compound  symmetry  case  functional  remark  result
silver containing dissolved oxygen at 700 kelvin  -  -  ML-r2SCAN  -  free energy of segregation to grain boundaries -0.34 eV
BCLi(0001) surface  P6_3/mmc  -  ML-r²SCAN+rVV10  -  surface energy 1.34 J/m2
a-Ge45Te43Se12  -  -  ML-r²SCAN+rVV10  a learned potential made the glass  formation energy 0.02 eV/atom
Bi8Gd6S8V5  P2/c  -  ML-r2SCAN  -  mean linear thermal expansion at 300 K 12.3 ppm/K
AlBaNaO6W  P6_3mc  interstitial Ba, Δμ at the growth limit of lowest defect ΔH_f  ML-r²SCAN with HSE06 band edges  further charges may be stable  formation energy with Fermi level in mid gap 5.26 eV
Ho3S6Sc  Ia-3  -  ML-r2SCAN  -  bulk modulus 73 GPa
amorphous 43ZnO–34.4HfO2–7.5In2O3–15.1SnO2 (mol%)  -  -  ML-r2SCAN  a learned potential made the glass  static dielectric constant 16.4
amorphous W56Nb37Al7 oxide  -  -  ML-r2SCAN  a learned potential made the glass  static dielectric constant 12.4
Ba2IrCl8  C2/m  -  ML-HSE06  -  electronic permittivity 3.40
Ac3Ba3Br3Li2O7  P-1  -  ML-r²SCAN+rVV10  -  shear modulus 25.6 GPa
Al11LaMgO19  P-1  -  ML-r2SCAN  -  static dielectric constant 12.7
PdAs2O6  Pmna  -  ML-r2SCAN  -  hole mass 6.1 m_e
Cl14Fe2Fr2MoNaRh  Pnma  -  ML-HSE06  -  estimated band gap 1.80 eV
AuTa2  I4/mcm  -  ML-r2SCAN  -  bulk modulus 217 GPa
CrIr3  Pm-3m  -  ML-r²SCAN, quasi-harmonic to first order  -  mean linear thermal expansion at 300 K by r2SCAN 7.2 10⁻⁶/K
HfMg2Sc  P4mm  scandium–magnesium anti-site defect pair, charge: 0  ML-r2SCAN  -  energy to exchange two nearby atoms 0.40 eV
a-Ge34Sb8Si10Se27S21  -  -  ML-r²SCAN+D3  a learned potential made the glass  estimated gap without tail states 1.51 eV
amorphous As29Si52Te15S4  -  -  ML-r²SCAN with HSE06's shift  a learned potential made the glass; this method failed a lab check  estimated Tauc gap 1.11 eV
AlInAs2(100) [P-4m2] [zincblende (110)]/Er2O2Se(0001) [P-3m1] junction  -  -  ML-r²SCAN+rVV10  this method failed a lab check  work of separation 0.79 J/m²
LiClO4·H2O  C2/c  -  ML-r2SCAN  -  electronic permittivity 2.27
La12Mo2Ru3W6  P4/mmm  -  ML-r²SCAN+rVV10  -  plasma frequency 2.77 eV
a-Hf0.7Al0.3O0.74N0.74  -  -  ML-r²SCAN with HSE06's shift  a learned potential made the glass; this method failed a lab check  estimated Tauc gap 3.44 eV
CaSe2Sr(0001) surface  R-3m  from the bulk band edges  ML-HSE06  -  ionization potential 4.08 eV
LiTi63(001) surface  Fmm2  -  ML-r²SCAN+rVV10  -  work function 4.08 eV